Compound, Space group, Case, Functional, Remark, Trap level E_t − E_v (0/−1) [eV]
hexagonal Rb2 Se2, P6̄2m, substitutional nitrogen impurity at the selenium site, ML-r2SCAN+rVV10 with HSE06 band edges, further charges may be stable, 1.88
AgBi3O2(PO4)2, P1, interstitial H, ML-r2SCAN with HSE06 band edges, further charges may be stable, 2.88
chalcopyrite BeGeAs₂, -, germanium on the arsenic site, ML-r2SCAN with HSE06 band edges, further charges may be stable, 0.23
PtAs2, Pa-3, Ge on As's site, ML-HSE, further charges may be stable, 0.00
AgPtO2, P2/m, interstitial H, ML-HSE, further charges may be stable, 1.66
cubic Co1 P3, Im3̄, substitutional silicon impurity at the phosphorus site, ML-r2SCAN with HSE06 band edges, further charges may be stable, 0.00
K2CO3, C2/c, B on O's site, ML-r2SCAN with HSE06 band edges, further charges may be stable, 4.04
monoclinic Bi3 Cd2 Cu1 Ge1 S9, C2/m, substitutional nitrogen impurity at the sulfur site, ML-r2SCAN with HSE06 band edges, further charges may be stable, 0.09
triclinic Hf3 Lu4 O12, P1̄, substitutional zirconium impurity at the hafnium site, ML-r2SCAN with HSE06 band edges, further charges may be stable, 5.75
tetragonal P4 Si1 Sn1 Zn2, I4̄, substitutional niobium impurity at the tin site, ML-HSE, further charges may be stable, 1.38
triclinic Bi3 O7 Ta1, P1̄, substitutional hafnium impurity at the tantalum site, ML-HSE, further charges may be stable, 0.26
Sr2GaTaO6, I4/m, W on Ta's site, ML-r2SCAN with HSE06 band edges, further charges may be stable, 4.40
CaBaO2, R-3m, interstitial Ba, ML-HSE, further charges may be stable, 3.95
rhombohedral C1 O3 Zn1, R3̄c, substitutional lithium impurity at the zinc site, ML-DD-RSH-CAM, further charges may be stable, 1.74
tetragonal Ag1 Al1 S4 Zn2, I4̄2m, substitutional chlorine impurity at the sulfur site, ML-r2SCAN with HSE06 band edges, further charges may be stable, 2.99
HfMoS4, Amm2, interstitial Mo, ML-r2SCAN+rVV10 with HSE06 band edges, further charges may be stable, 1.15
orthorhombic Al1 In1 N2, Pmc2₁, substitutional carbon impurity at the nitrogen site, ML-r2SCAN with HSE06 band edges, further charges may be stable, 1.21
tetragonal Cu1 F1 S1 Sr1, P4/nmm, hydrogen in an interstitial position, ML-r2SCAN with HSE06 band edges, further charges may be stable, 1.55
monoclinic Ag2 O3 Si1, Cc, substitutional strontium impurity at the silver site, ML-r2SCAN with HSE06 band edges, further charges may be stable, 2.15
AuAl2TiS5, P4/m, Sb on Au's site, ML-r2SCAN+rVV10 with HSE06 band edges, further charges may be stable, 1.26
cubic Al1 Ga7 P8, F4̄3m, substitutional germanium impurity at the phosphorus site, ML-HSE, further charges may be stable, 0.35
SrPbTi2O6, P4/mmm, interstitial O, ML-HSE, further charges may be stable, 1.43
InGaSe3S2, Cc, interstitial H, ML-DD-RSH-CAM, further charges may be stable, 1.77
tetragonal Ag2 O2 Zn1, I4₁/amd, substitutional lithium impurity at the zinc site, ML-r2SCAN with HSE06 band edges, further charges may be stable, 0.14
orthorhombic Al5 As3 S3, Pmm2, sulfur vacancy, ML-r2SCAN with HSE06 band edges, further charges may be stable, 1.78
Ba5SrO6, C2/m, P on O's site, ML-HSE, further charges may be stable, 2.28
cubic MgO₂, -, substitutional fluorine impurity at the oxygen site, ML-r2SCAN with HSE06 band edges, further charges may be stable, 2.62
Cu2ZnSiS4, Pc, Li on Zn's site, ML-HSE, further charges may be stable, 0.15
monoclinic Ba1 Ge1 O3, C2/c, substitutional potassium impurity at the barium site, ML-DD-RSH-CAM, further charges may be stable, 2.52
Cs2SnO2, P212121, Sr on Cs's site, ML-HSE, further charges may be stable, 2.65
trigonal Ca2 O3 Sr1, P3̄m1, substitutional gallium impurity at the calcium site, ML-r2SCAN with HSE06 band edges, further charges may be stable, 3.98
triclinic O19 P6 Sr4, P1̄, substitutional carbon impurity at the oxygen site, ML-DD-RSH-CAM, further charges may be stable, 4.88